# Surrogate-model predictions for known or invented materials

[ML-r²SCAN+rVV10 shifted to the HSE06 gap] BaGe2As2 [P42mc]: refractive index at 589 nm (E ⊥ c) = 4.71
[ML-r²SCAN shifted to the HSE06 gap] SrAs2O6 [P63/mcm]: refractive index at 589 nm (E ⊥ c) = 1.81